Machine-learning estimates, not calculations

P4/mmm BaNb7O9(001) on P63/mmc MoTe2(0001) by estimated r2SCAN+rVV10 (remark: this method failed a lab check: work of separation) => work of separation 0.67 J/m²
Imm2 Cu2SnTe3(010) on Pnma LaYO3(100) by estimated r2SCAN+rVV10 (remark: this method failed a lab check: work of separation) => work of separation 0.94 J/m²
film of Hf3Te2(001) [I4/mmm] on Ti3AlN(110) [Pm-3m] by estimated r2SCAN+rVV10 => work of separation 1.81 J/m²
I41/amd Mo2N(001) on Fd-3m YNi2(111) by estimated r2SCAN+rVV10 => work of separation 3.01 J/m²